Machine-learning estimates, not calculations

[surrogate r²SCAN+rVV10] cubic TaC(100)/orthorhombic Ru2Si(010): work per unit area to separate the interface into two free surfaces = 3.03 J m⁻²
[surrogate r²SCAN+rVV10] Cmcm BaPdS2(110) on Pnma SrIn2O4(100): work per unit area to separate the interface into two free surfaces = 1.12 J m⁻²
[surrogate r²SCAN+rVV10] orthorhombic Bi2GeO5(100)/orthorhombic BaCO3(101): work per unit area to separate the interface into two free surfaces = 0.84 J m⁻²
[surrogate r²SCAN+rVV10] tetragonal ZrS(001)/cubic HfC(100): work per unit area to separate the interface into two free surfaces = 1.01 J m⁻²
[surrogate r²SCAN+rVV10] Pnma LaFeO3(100) on F-43m ZnSe(110): work per unit area to separate the interface into two free surfaces = 1.21 J m⁻²
[surrogate r²SCAN+rVV10] tetragonal Ta5Si3(110)/cubic Cu(111): work per unit area to separate the interface into two free surfaces = 3.71 J m⁻²
[surrogate r²SCAN+rVV10] hexagonal Ti2AlC(0001)/triclinic CaGe2O5(10-1) (remark: this method failed a lab check: work of separation): work per unit area to separate the interface into two free surfaces = 4.4 J m⁻²
[surrogate r²SCAN+rVV10] Pnma PdSi(011) on R3m NiS(11-20): work per unit area to separate the interface into two free surfaces = 1.76 J m⁻²
[surrogate r²SCAN+rVV10] hexagonal TaSi2(0001)/cubic CsBr(110) (remark: this method failed a lab check: work of separation): work per unit area to separate the interface into two free surfaces = 0.64 J m⁻²
[surrogate r²SCAN+rVV10] Pm-3m CoGa(111) on P63/mmc Ti2AlN(0001): work per unit area to separate the interface into two free surfaces = 5.12 J m⁻²
[surrogate r²SCAN+rVV10] cubic Li2S(110)/tetragonal CaHCl(001): work per unit area to separate the interface into two free surfaces = 0.42 J m⁻²
[surrogate r²SCAN+rVV10] orthorhombic ScGe2(010)/tetragonal AuBr(001) (remark: this method failed a lab check: work of separation): work per unit area to separate the interface into two free surfaces = 1.46 J m⁻²
[surrogate r²SCAN+rVV10] F-43m AgI(110) on F-43m GaAs(110): work per unit area to separate the interface into two free surfaces = 0.39 J m⁻²
[surrogate r²SCAN+rVV10] triclinic HfZrO4(001) [baddeleyite (001)]/rhombohedral NaN3(01-12): work per unit area to separate the interface into two free surfaces = 0.77 J m⁻²
[surrogate r²SCAN+rVV10] TiAl(101) on top of MgB-terminated MgB2(10−14) (remark: this method has passed no lab check, and failed one on pairs that react): reversible work per unit area to separate the interface into two free surfaces = 2.74 J m⁻²
[surrogate r²SCAN+rVV10] Pnma Cr3C2(100) on Pm-3m ScAl3(100): work per unit area to separate the interface into two free surfaces = 4.02 J m⁻²